Surrogate-model predictions

formula	space group	system	functional	result
K2Cd6In3AgS12	I-42m	at 300 K	ML-r2SCAN	monoisotopic lattice thermal conductivity 0.82 W m-1 K-1
sodium silver cadmium sulfide NaAgCdS2	P3m1, trigonal	calculated at 300 K	ML-r2SCAN	monoisotopic lattice thermal conductivity 0.76 W m-1 K-1
BSe3Sm	Pna21, orthorhombic	-	ML-r2SCAN	Tr(κ_L)/3 of the isotopically pure material at 300 K (BTE, r2SCAN functional) 1.13 W m-1 K-1
BaAl2P2	P21/m	-	ML-r2SCAN	Tr(κ_L)/3 of the isotopically pure material at 300 K (BTE, r2SCAN functional) 4.2 W m-1 K-1
BeCN2	P21212, orthorhombic	-	ML-r2SCAN+rVV10	Tr(κ_L)/3 of the isotopically pure material at 300 K (BTE, r2SCAN functional) 46 W m-1 K-1
Bi9Ca5GeK14Rb7	P1, triclinic	-	ML-r2SCAN	Tr(κ_L)/3 of the isotopically pure material at 300 K (BTE, r2SCAN functional) 0.33 W m-1 K-1
NP3Sn2Zn2	C2, monoclinic	-	ML-r2SCAN+rVV10	Tr(κ_L)/3 of the isotopically pure material at 300 K (BTE, r2SCAN functional) 24.2 W m-1 K-1
MgMn2S3	Cmc21	-	ML-r2SCAN	Tr(κ_L)/3 of the isotopically pure material at 300 K (BTE, r2SCAN functional) 11.7 W m-1 K-1
SSeSr2	R3m, rhombohedral	-	ML-r2SCAN	Tr(κ_L)/3 of the isotopically pure material at 300 K (BTE, r2SCAN functional) 5.2 W m-1 K-1
strontium dysprosium tantalum oxide Sr2DyTaO6	Cmcm, orthorhombic	calculated at 300 K	ML-r2SCAN	monoisotopic lattice thermal conductivity 2.97 W m-1 K-1
rubidium lithium selenide RbLi3Se2	C2/m, monoclinic	calculated at 300 K	ML-r2SCAN	monoisotopic lattice thermal conductivity 1.63 W m-1 K-1
Al2AsB6Ba3P9	C2/c, monoclinic	calculated at 300 K	ML-r2SCAN	monoisotopic lattice thermal conductivity 3.7 W m-1 K-1